# A fitted model's guesses for possibly hypothetical materials (not first-principles results)

| formula | space group | case | functional | remark | result |
|---|---|---|---|---|---|
| Fm-3m LaMg<sub>3</sub>(100)/Fm-3m NdTe(100) | - | - | ML-r2SCAN+rVV10 | this method failed a lab check | ideal work of separation (W<sub>sep</sub>) 1.12 J/m^2 |
| monoclinic Br2 Dy1 I1 | No. 12 | - | ML-r2SCAN+rVV10 | - | shear modulus G 6.9 GPa |
| Mg2Y on ZnO(0001) | - | - | ML-DFT (r2SCAN) | - | interface energy E<sub>int</sub> -7.08 J/m^2 |
| Ca6MnN5 | P63/mcm | - | ML-DFT (r2SCAN) | - | electronic part of the relative permittivity at the r²SCAN level 5.60 |
| hexagonal Al3 Mn1 Si11 Zr6 | No. 189 | - | ML-DFT (r2SCAN) | - | shear modulus G 89 GPa |
| tetragonal Ge1 Zr3 | No. 82 | Ge–Zr exchange defect, charge: 0 | ML-DFT (r2SCAN) | - | total energy change on exchanging the positions of two nearby atoms 2.68 eV |
| orthorhombic Al2 O5 Ti1 (011) | No. 63 | - | ML-r2SCAN+rVV10 | - | ionization energy 7.10 eV |
| monoclinic Ag1 Na1 S3 Si1 | No. 9 | - | ML-r2SCAN+rVV10 | - | electron band mass 0.40 mₑ |
| orthorhombic S4 Y6 Zn1 (021) | No. 63 | - | ML-RPBE | - | ΔE_H (RPBE) -1.03 eV |
| triclinic Ca3 Mg2 S4 Te1 | No. 1 | - | ML-hybrid DFT (HSE06) | - | estimated VBM–CBM gap 2.92 eV |
| Ru3Pd2Sb5 | I-43m | (100) surface | ML-r2SCAN+rVV10 | - | specific surface energy 1.35 J/m^2 |
| PbO | Pbcm | Sm on Pb's site, in the growth that favours it most | ML-r2SCAN+rVV10 with HSE06 band edges | further charges may be stable | defect formation enthalpy with the Fermi energy at midgap 0.75 eV |
| triclinic Ga3 N3 O1 Zn1 | No. 1 | interstitial H atom (H<sub>i</sub>), under the most favorable growth conditions for the defect | ML-r2SCAN with HSE06 band edges | further charges may be stable | defect formation enthalpy with the Fermi energy at midgap 0.95 eV |
| β-Al<sub>1.25</sub>In<sub>0.25</sub>Ga<sub>0.5</sub>O<sub>3</sub>/β-Al<sub>x</sub>In<sub>1−x</sub>GaO<sub>3</sub> (x = 0.75) heterojunction on β-Al<sub>0.75</sub>Ga<sub>1.25</sub>O<sub>3</sub>(001) | - | - | an ML model of a dielectric-dependent hybrid + spin-orbit coupling | this method failed a lab check | ΔE<sub>v</sub> (β-Al<sub>1.25</sub>In<sub>0.25</sub>Ga<sub>0.5</sub>O<sub>3</sub> relative to β-Al<sub>0.75</sub>In<sub>0.25</sub>GaO<sub>3</sub>) -0.19 eV |
| a-SiO<sub>2</sub>/YO_x/a-HfO<sub>2</sub> (3.6×10¹⁴ Y atoms/cm² in the interlayer) | - | - | ML-DFT (r2SCAN) | a learned potential made the glass; this method failed a lab check; the HfO2 is largely crystalline | shift in threshold voltage -0.389 V |
| crystalline Lu on amorphous ZrO2 | - | - | ML-DFT (r2SCAN) | a learned potential made the glass | unrelaxed work of separation 5.45 J/m^2 |